Estimated by a model fitted to DFT

orthorhombic AuSn4(010)/tetragonal TaP(001) by ML-r²SCAN+rVV10 → work per unit area to separate the interface into two free surfaces 2.98 J/m²
Sr(111)–LaOCl(001) (matlockite structure) interface by ML-r²SCAN+rVV10 (remark: this method failed a lab check: a work of adhesion's change between two substrates) → reversible work per unit area to separate the interface into two free surfaces 0.39 J/m²
Ce(001)–NiSi2(110) (fluorite structure) interface by ML-r²SCAN+rVV10 (remark: this method has passed no lab check, and failed one on pairs that react) → reversible work per unit area to separate the interface into two free surfaces 3.32 J/m²
cubic HfRu(111)/cubic V3Sb(111) by ML-r²SCAN+rVV10 → work per unit area to separate the interface into two free surfaces 4.65 J/m²